Machine-learning estimates, not calculations

We ran estimated DFT-HSE06 on the Zn_{Zr}–C_{i} center in monoclinic ZrO2 and found that its binding energy Eb for (Zn_{Zr}-C_{i})^{2+} from Zn_{Zr}^{2-} + C_{i}^{4+} (positive = bound) is 3.23 eV.

When the La_{Hf}–O_{i} center in monoclinic HfO2 is calculated with ML-predicted DFT-HSE06 (remark: shallow levels aren't counted), the (-/0) level's depth below the conduction band minimum is 4.43 eV.